Machine-learning estimates, not calculations

{"formula": "Al3Sc(111) on N-ended TaN(10−12) (tungsten carbide structure)", "xc": "ML-predicted r²SCAN+rVV10", "remark": "this method has passed no lab check, and failed one on pairs that react", "work of separation [J/m²]": 2.91}